# Machine-learning estimates for known or invented materials

| Formula | Symmetry | Method | ΔEf [eV per atom] |
|---|---|---|---|
| AlSi23C23N | Pbam, orthorhombic | ML-r²SCAN | -0.32 |
| SrAl2F8 | P4/mnc, tetragonal | ML-r²SCAN | -3.90 |